# Approximate values from a learned model for real and hypothetical materials

With ML-r2SCAN, we obtain for CaHfGe2S6 (space group R3) an isotopically pure average lattice thermal conductivity at 300 K (r2SCAN, BTE) of 3.8 W/(m·K). With ML-r²SCAN+rVV10, we obtain for amorphous Mg54Fe46 oxide (remark: a learned potential made the glass) a modulus of elasticity of 115 GPa. Calculations on P21/c XeF4(11-1) on P-3m1 HfTe2(0001), fit 2 with ML-r²SCAN+rVV10 (remark: this method failed a lab check) yield a W_sep of 0.20 J/m2. Calculations on the Zr-Rh-Ga compound ZrRhGa4 (space group Cmcm, #63) with ML-r2SCAN yield a formation energy of -0.55 eV atom⁻¹. With ML-r²SCAN+U, we obtain for LaMo4O16ScY2 (space group I-4, #82) a valence-band hole effective mass of 5.8 m₀. With ML-r²SCAN+rVV10, we obtain for non-crystalline (In2O3)0.504(WO3)0.346(SiO2)0.09(GeO2)0.06 (remark: a learned potential made the glass) a ΔEf of -2.01 eV atom⁻¹. With ML-HSE06 + spin-orbit coupling, we obtain for the indium antimonide/InGaSb (68.75% In) heterojunction (substrate: CdTe(001)) (remark: this method failed a lab check) a VBO (InSb − In0.6875Ga0.3125Sb) of 0.01 eV. With ML-r2SCAN, we obtain for amorphous SiO2/HfO2 with an oxide layer of Se, at 3.6×10¹⁴ cations/cm² (remark: a learned potential made the glass; this method failed a lab check; the HfO2 is largely crystalline) a threshold voltage shift ΔVth of -0.820 V. With ML-r²SCAN+rVV10 with HSE06 band edges, we obtain for a Pt3Si(110) (C2/m)/Bi2Pd2O5(110) (P4_2/m) stack (remark: this method failed a lab check) an Ec − EF at the interface of 0.59 eV. With an ML model of the study of adsorption in HSE06 (starting from r²SCAN's structures), we obtain for CaCu2MgNi2Zn2(112) (space group P4mm, #99) an adsorption energy E_ads of OH calculated with the HSE06 hybrid functional of -1.22 eV. Calculations on interstitial H (H_i) in AuBaLaSe2Te (space group Cmcm, #63) (in the growth that favours it most) with ML-r²SCAN+rVV10 with HSE06 band edges (remark: further charges may be stable) yield an E_form (EF at midgap) of 1.86 eV. With ML-r²SCAN+U, we obtain for NaHg3CoO6 (sodium mercury cobalt oxide) (space group R-3c, #167) a valence-band hole effective mass of 2.92 m₀.